Learned estimates of DFT results for known or invented materials:

With ML-r²SCAN with HSE06 band edges, we obtain for F on Se's site in AgGa3As2Se2 in P-4m2 (in the growth that favours it most) (remark: further charges may be stable) a formation energy with the Fermi level at midgap of 1.39 eV.